Learned estimates of DFT results for materials that may not exist:

When Cs2Li2GeO4 (space group P-1, no. 2) (at a temperature of 300 K) is calculated with ML-DFT-r2SCAN, the frequency at 90% cumulative lattice thermal conductivity is 190 cm^-1.
We ran ML-r²SCAN+rVV10 on Ir(111) on Re-ended ReB2(0001) (rhenium diboride structure) (remark: this method failed a lab check) and found that its min(W_sep, 2γ_metal) is 5.8 J/m^2.
We ran ML-DFT-r2SCAN on Rb3CuSi4 (space group Pmmn, no. 59) and found that its stabilisation energy of the hole polaron is 27.2 meV.
When Y3Ge4Si2 (space group C2/m) is calculated with ML-DFT-r2SCAN, the volume-normalized absorption cross section of a small nanosphere in water (700–1350 nm) is 4.12 μm²/μm³.
We ran ML-DFT-r2SCAN on Rh4GaGe3 (space group C2/m) and found that its stiffness coefficient c44 is 74.7 GPa.
When PuTiCrF8 (space group R-3, no. 148) is calculated with ML-r²SCAN+U, the highest lattice vibrational frequency is 626 cm^-1.
We ran ML-DFT-r2SCAN on Sc2Ni3Ca3 (space group Pmmm, no. 47) and found that its magnetisation μ0M is 0.018 T.
When Ta2V3Ti (space group R-3m, no. 166) is calculated with ML-DFT-r2SCAN, the density of states at the Fermi level with spin-orbit coupling is 1.30 per eV per atom.
We ran ML-DFT-r2SCAN on YMgAl2 (space group Cmcm) and found that its imaginary part of the dielectric constant due to interband transitions at 5 eV is 6.78.
When Ti6Co16Si7 (space group Fm-3m, no. 225) is calculated with ML-DFT-r2SCAN, the electronic density of states at the Fermi level N(EF) is 0.535 per eV per atom.
When Ba3Sn2WO9 (space group P63/mmc) is calculated with ML-DFT-HSE06, the predicted Eg (direct) is 1.55 eV.
When Zr3CoAl3Ga2 (space group P-62m, no. 189) is calculated with ML-DFT-r2SCAN, the ρ·λ is 25.8 ×10⁻¹⁶ Ω m².
We ran ML-DFT-r2SCAN on NiMo2 (space group Cmcm, no. 63) and found that its electronic density of states at the Fermi level N(EF) is 0.73 per eV per atom.
When Pd72AuSi23 (space group P1, no. 1) is calculated with ML-DFT-r2SCAN, the imaginary part of the dielectric constant due to interband transitions at 5 eV is 6.42.
We ran ML-DFT-r2SCAN on Ag2InGaS4 (space group I-4, no. 82) and found that its largest frequency gap in the phonon band structure is 49 cm^-1.
We ran ML-r²SCAN+rVV10 shifted to the HSE06 gap on Hg2SiTe4 (space group P21/c, no. 14) and found that its direct absorption onset at α = 10 μm⁻¹ is 2.03 eV.